Estimated by a model fitted to DFT

ML-estimated HSE06 run on zinc-blende InP, nearest-neighbour configuration of Na at a site normally held by In and the Ni interstitial finished: binding energy with the Fermi level at the conduction band's bottom = 0.46 eV
surrogate HSE06 run on sinoite (Si2N2O), Se_O-Sr_Si pair (remark: shallow levels aren't counted) finished: depth of the +1/0 level below the CBM = 5.03 eV
surrogate HSE06 run on alpha-Al2O3, nearest-neighbour configuration of an interstitial H atom and a single Ni interstitial finished: binding energy (positive if they attract) (H_i(+1) + Ni_i(+2) → H_i–Ni_i(+3)) = -0.56 eV
ML-HSE06 run on monoclinic ZrO2, complex of calcium replacing a zirconium atom and substitutional iron on the zirconium sublattice (remark: shallow levels aren't counted) finished: +1/0 thermodynamic level (from VBM) = 0.72 eV
ML-HSE06 run on rhombohedral perovskite LaAlO3, nearest-neighbour pair of an interstitial Cl atom and Be at an interstitial site (remark: shallow levels aren't counted) finished: transition level above valence band (+1/-1) = 4.87 eV
surrogate HSE06 run on β-Ga2O3 (C2/m), nearest-neighbour configuration of an extra Na atom between lattice sites and the W-on-Ga substitution finished: binding energy for all-neutral constituents = 0.06 eV
ML-r2SCAN run on La2O3 (P-3m1), Cl migration by the interstitial mechanism, hexagonal, charge +3 finished: rate-limiting migration barrier = 1.61 eV
ML-HSE06 run on beta-Si3N4 (P63/m), nearest-neighbour configuration of one I atom in place of a host N atom and an empty Si lattice site (remark: shallow levels aren't counted) finished: 0/-2 level below the conduction band minimum = 2.61 eV
surrogate r2SCAN run on cuprite Cu2O, +1 state of interstitial Ta finished: long-range migration barrier = 0.97 eV
ML-estimated HSE06 run on diamond cubic Si (Fd-3m), Cr_i-Cu_i complex finished: complex binding energy with E_F at the conduction band's bottom = 0.66 eV
ML-estimated HSE06 run on zinc-blende GaAs (F-43m), indium substituting for gallium paired with lithium replacing a gallium atom finished: binding energy (positive if they attract) (In_Ga(0) + Li_Ga(-1) → In_Ga–Li_Ga(-1)) = 0.04 eV
ML-HSE06 run on hexagonal GaN, Si atom occupying a Ga site paired with a V_N vacancy finished: binding energy for Si_Ga(+1) + v_N(+3) → Si_Ga–v_N(+4) = -1.58 eV
ML-estimated r2SCAN run on NiSi2 (Fm-3m), beryllium hopping via vacancies, fluorite-type, on Ni's site, paired with a vacancy of Ni finished: rate-limiting migration barrier = 2.94 eV
surrogate HSE06 run on litharge-type SnO, In on the Sn sublattice in the first coordination shell of As occupying one O site finished: fixed-charge binding energy (q = -2) = -0.29 eV
ML-estimated HSE06 run on Y3Al5O12 (Ia-3d), migration of interstitial iron, garnet, charge 0 finished: migration energy = 0.44 eV
estimated HSE06 run on 2H-AlN, O on N's site next to interstitial Na finished: binding energy of the complex formed via O_N(-1) + Na_i(+1) → O_N–Na_i(0) = 1.39 eV
surrogate HSE06 run on diamond (C), Hf substituting for C in the first coordination shell of the Sn-on-C substitution finished: binding energy (attraction positive) for Hf_C(+1) + Sn_C(0) → Hf_C–Sn_C(+1) = 0.99 eV
surrogate HSE06 run on 4H-SiC, As on C's site next to S on C's site (remark: shallow levels aren't counted) finished: +3/+2 ionization level above the VBM = 2.15 eV
estimated HSE06 run on crystalline InGaZnO4, with Ga and Zn ordered in rows, Al on In's site next to interstitial Fe finished: binding energy (Fermi level at mid-gap) = 0.47 eV
ML-estimated HSE06 run on 2H-MoS2 (P63/mmc), Sc_Mo-Sr_Mo complex (remark: shallow levels aren't counted) finished: energy of the 0/-1 transition above the valence band top = 0.18 eV
ML-HSE06 run on α-quartz SiO2 (P3221), O_i interstitial beside Lu on the Si site (remark: shallow levels aren't counted) finished: transition level above valence band (-1/-3) = 5.11 eV
ML-estimated r2SCAN run on YOF, interstitial Ar with charge 0, rhombohedral finished: rate-limiting migration barrier = 1.22 eV
estimated HSE06 run on zinc-blende CdTe (F-43m), nearest-neighbour configuration of substitutional B on the Cd site and substitutional P on the Cd site finished: neutral complex dissociation energy = 0.74 eV
estimated HSE06 run on bixbyite Sc2O3, nearest-neighbor pair of interstitial N and substitutional Fe on the Sc sublattice (remark: shallow levels aren't counted) finished: thermodynamic charge transition level (+2/+1) from the valence band = 1.78 eV